Machine-learning estimates, not calculations

The W_{Al}-Zn_{Al} complex in wurtzite AlN was studied in ML-predicted HSE06 (remark: shallow levels aren't counted), where its (0/-) defect level above the top of the valence band equals 4.41 eV.
Within ML-r2SCAN, Zr-vacancy-assisted migration of Zr-site Ti in tetragonal O2Zr (q=-4) is found to have a migration barrier of 2.94 eV.
The Ge_{Ga}-Mg_{Ga} complex in GaInO4Zn (P2/m, #10) (chemically ordered alloy) was studied in ML-predicted HSE06, where its binding energy of the complex (Fermi level at the conduction band minimum, positive = bound) equals 0.44 eV.
Within ML-HSE06, the Ta_{Al}-Cu_{i} complex in α-Al2O3 (remark: shallow levels aren't counted) is found to have a (2+/+) defect level below the bottom of the conduction band of 3.02 eV.
Within ML-HSE06, Al migration by the interstitial mechanism in HfO2 (P21/c) (monoclinic, charge +1) is found to have a migration barrier of 2.62 eV.
The Cl_{O}-H_{i} complex in MgO (Fm-3m, #225) was studied in surrogate HSE06, where its binding energy of the complex ((Cl_{O}–H_{i}) (q = +2) from Cl_{O} (q = +1) + H_{i} (q = +1), positive = bound) equals -0.1 eV.
The Pt_{Si}-Co_{i} complex in diamond cubic Si was studied in ML-HSE06 (remark: shallow levels aren't counted), where its (+/0) defect level above the top of the valence band equals 0.48 eV.
The F_{N}-K_{Ga} complex in wurtzite GaN was studied in ML-HSE06 (remark: shallow levels aren't counted), where its (2+/+) defect level above the top of the valence band equals 0.23 eV.
Within surrogate HSE06, the Fe_{Ti}-Mn_{Sr} complex in tetragonal O3SrTi is found to have a binding energy of the complex (neutral defects, positive = bound) of 0.4 eV.
The B_{In}-Ga_{P} complex in zinc blende InP was studied in ML-estimated HSE06 (remark: shallow levels aren't counted), where its (0/-) defect level above the top of the valence band equals 0.92 eV.
Within ML-predicted HSE06, Na on Mo's site next to interstitial vanadium (V, which isn't a vacancy) in 2H-MoS2 (P63/mmc) (remark: shallow levels aren't counted) is found to have a (0/-) defect level above the top of the valence band of 0.6 eV.
The Be_{Ge}-Hf_{Ge} complex in rutile GeO2 was studied in ML-estimated HSE06, where its binding energy of the complex ((Be_{Ge}–Hf_{Ge}) (q = -1) from Be_{Ge} (q = -1) + Hf_{Ge} (q = 0), positive = bound) equals 0.37 eV.
A vacancy of Sb next to interstitial K in zinc-blende GaSb (F-43m) was studied in surrogate HSE06 (remark: shallow levels aren't counted), where its (0/-) defect level above the top of the valence band equals 0.68 eV.
The Se_{N}-Sr_{B} complex in c-BN was studied in surrogate HSE06 (remark: shallow levels aren't counted), where its (+/0) defect level below the bottom of the conduction band equals 4.38 eV.
Within ML-predicted HSE06, migration of the P interstitial in 3C-CSi (q=+1) is found to have a migration barrier of 1.85 eV.
The Sn_{Si}-Sn_{Si} complex in beta-N4Si3 (P6_3/m, #176) was studied in surrogate HSE06 (remark: shallow levels aren't counted), where its (0/2-) defect level above the top of the valence band equals 4.11 eV.
The Ge_{Hf}-Vac_{Zr} complex in HfO4Zr (Pc, #7) (chemically ordered alloy) was studied in estimated HSE06, where its binding energy of the complex ((Ge_{Hf}–Vac_{Zr}) (q = -6) from Ge_{Hf} (q = -2) + Vac_{Zr} (q = -4), positive = bound) equals -0.7 eV.
Within ML-HSE06, the As_{B}-Na_{i} complex in cubic AsB (F-43m, #216) is found to have a binding energy of the complex ((As_{B}–Na_{i}) (q = -1) from As_{B} (q = 0) + Na_{i} (q = +1) + 2 e⁻, positive = bound) of 0.56 eV.
Li on Ti's site next to Mg on Ti's site in anatase TiO2 (I41/amd) was studied in surrogate HSE06 (remark: shallow levels aren't counted), where its (2-/3-) defect level above the top of the valence band equals 1.56 eV.
Within ML-estimated HSE06, the Na_{Ca}-Cu_{i} complex in fluorite CaF2 (remark: shallow levels aren't counted) is found to have a (2+/+) defect level above the top of the valence band of 1.28 eV.
The B_{W}-Se_{S} complex in 2H-S2W (P6_3/mmc, #194) was studied in ML-estimated HSE06, where its binding energy of the complex ((B_{W}–Se_{S}) (q = 0) from B_{W} (q = 0) + Se_{S} (q = 0), positive = bound) equals 0.15 eV.
Within estimated HSE06, the Li_{Si}-Li_{i} complex in alpha-quartz O2Si (P3_221, #154) is found to have a binding energy of the complex ((Li_{Si}–Li_{i}) (q = 0) from Li_{Si} (q = -1) + Li_{i} (q = +1), positive = bound) of 2.42 eV.
The Vac_{Ga}-Cu_{i} complex in monoclinic Ga2O3 was studied in estimated HSE06 (remark: shallow levels aren't counted), where its (2+/+) defect level above the top of the valence band equals 0.94 eV.
Within estimated r2SCAN, Fe migration by the vacancy mechanism in Au (Fm-3m) (fcc, on Au's site, paired with a vacancy of Au) is found to have a migration barrier of 0.63 eV.
Within ML-estimated HSE06, Li at an interstitial site paired with vanadium at an interstitial site in diamond-cubic Ge (Fd-3m, #227) (remark: shallow levels aren't counted) is found to have a (+/0) defect level above the top of the valence band of 0.61 eV.
Within surrogate HSE06, Si on In's site next to interstitial Li in bixbyite In2O3 (Ia-3) is found to have a binding energy of the complex (Fermi level in the middle of the gap, positive = bound) of 0.1 eV.
Migration of the Br interstitial in hexagonal La2O3 (q=-1) was studied in ML-predicted r2SCAN, where its migration barrier equals 0.98 eV.
Within ML-r2SCAN, migration of the Te interstitial in zinc blende SeZn (q=-2) is found to have a migration barrier of 1.1 eV.
Te on O's site next to interstitial Mn in rutile SnO2 (P42/mnm) was studied in estimated HSE06, where its binding energy of the complex (neutral defects, positive = bound) equals 0.37 eV.
Within estimated HSE06, the Sn_{C}-N_{i} complex in diamond (C) (remark: shallow levels aren't counted) is found to have a (0/-) defect level above the top of the valence band of 3.13 eV.